a-Si0.8N0.2O1.9 on In2AsP by ML-r²SCAN with hybrid band edges (remark: a learned potential made the glass; this method failed a lab check) => conduction band lineup (Si0.8N0.2O1.9 measured from In2AsP) 4.56 eV
Ca3SrO4 (space group Pm-3m), (100) surface by ML-r²SCAN => surface energy σ 0.69 J/m^2
CaAu2Si2 (space group #139) by ML-r²SCAN => electrical resistivity at 300 K 13.8 μΩ cm
Ni2Pd3H (space group #139) by ML-r²SCAN => formation enthalpy 0.02 eV atom⁻¹
bilayer V2Ge2Se by ML-r²SCAN+rVV10 (remark: this method failed a lab check) => ideal work of separation 0.415 J/m^2
K2CaLa4Cd2S14 (space group #162) by ML-r²SCAN+rVV10 (remark: without LO-TO splitting) => highest optical phonon frequency at Γ 477 1/cm
P-4m2 InGaAs2(100) [zincblende (110)] on R-3m Bi2Te2Se(0001) by ML-r²SCAN+rVV10 (remark: this method failed a lab check) => work of separation W_sep 0.27 J/m^2
RbZnScF6 (space group Imma) by ML-r²SCAN => estimated band gap 5.37 eV
Ti(0001) on LaOBr(001) by ML-r²SCAN+rVV10 with HSE06 band edges => barrier height ΦBn 1.08 eV
Tl4Ag4Te7Se (space group I4mm) by ML-HSE => estimated band gap 0.00 eV
a-GaGeTe (atomic ratio Ga:Ge:Te = 7:59:34) by ML-r²SCAN+rVV10 (remark: a learned potential made the glass) => density (d) 5.41 g cm⁻³
SmZr4N5 (10-17) surface (space group #166) by ML-r²SCAN => surface energy σ 1.70 J/m^2